orthorhombic HgNb2O6 (Pbcn, #60)
functional: ML-DD-RSH-CAM with spin-orbit coupling
estimated band gap: 5.0 eV